Learned estimates of DFT results for possibly hypothetical materials.

compound & theory & remark & conduction band step from the first layer to the second layer [eV] \\
\hline
interface of In$_{0.5}$Al$_{0.125}$Ga$_{0.375}$As with In$_{0.0625}$Ga$_{0.9375}$P$_{0.25}$Sb$_{0.75}$, strained to InP (001) & ML-HSE06+SOC & this method failed a lab check & 0.58 \\
interface of In$_{0.25}$Al$_{0.75}$As$_{0.3125}$Sb$_{0.6875}$ with Zn$_{0.5625}$Cd$_{0.4375}$S$_{0.625}$Se$_{0.375}$, strained to AlP (001) & ML-HSE06+SOC & this method failed a lab check & -0.02 \\
interface of gallium nitride with Mg$_{0.25}$Cd$_{0.0625}$Zn$_{0.6875}$O, strained to GaN (0001) & ML-HSE06+SOC & this method failed a lab check & -0.23 \\
interface of zinc oxide with Al$_{0.8125}$In$_{0.1875}$N, strained to ZnO (0001) & ML-HSE06+SOC & this method failed a lab check & 0.72 \\
interface of Ga$_{0.875}$Al$_{0.125}$As with Al$_{0.875}$In$_{0.125}$As, strained to AlAs$_{0.8125}$Sb$_{0.1875}$ (001) & ML-HSE06+SOC & this method failed a lab check & 0.26 \\
interface of In$_{0.375}$Ga$_{0.625}$As$_{0.25}$Sb$_{0.75}$ with indium arsenide, strained to GaSb (001) & ML-HSE06+SOC & this method failed a lab check & -0.53 \\
interface of Mg$_{0.125}$Cd$_{0.0625}$Zn$_{0.8125}$O with Ga$_{0.875}$In$_{0.125}$N, strained to GaN (10−10) & ML-HSE06+SOC & this method failed a lab check & 0.02 \\
Ge/In0.1875Al0.625Ga0.1875P on AlAs0.375P0.625(001) & ML-HSE06+SOC & this method failed a lab check & -0.17 \\